Estimates from a network trained on simulations for materials that may not exist (not calculations):

TiIr/ZnO(0001) was studied in ML-r2SCAN, where its interfacial energy σ equals -3.0 J m-2.

Au5Sn/InAlP2(110) was studied in ML-r2SCAN, where its interfacial energy σ equals 0.3 J m-2.

Within ML-r2SCAN, NbPt2/Si(110), with Mo segregation is found to have an interfacial energy σ of 0.1 J m-2.

ZrPt3 on 6H-SiC(000-1) was studied in ML-r2SCAN, where its interfacial energy σ equals 1.2 J m-2.

Rh2Si/3C-SiC(100) was studied in ML-r2SCAN, where its interfacial energy σ equals 1.4 J m-2.

Within ML-r2SCAN, Mo8P5/GaN(10-10) is found to have an interfacial energy σ of 1.7 J m-2.

Within ML-r2SCAN, Ti2AlC on InGaAs2(110) is found to have an interfacial energy σ of -0.2 J m-2.

YGa6/CdSe(000-1) was studied in ML-r2SCAN, where its interfacial energy σ equals -0.6 J m-2.

ScAs on Cd2SeTe(001) was studied in ML-r2SCAN, where its interfacial energy σ equals 0.1 J m-2.

RhO2/Si(100), with In segregation was studied in ML-r2SCAN, where its interfacial energy σ equals -5.0 J m-2.

YIr2/Cd2SeTe(001) was studied in ML-r2SCAN, where its interfacial energy σ equals 0.2 J m-2.

PdTe on Si(110), with segregated Te was studied in ML-r2SCAN, where its interfacial energy σ equals 0.4 J m-2.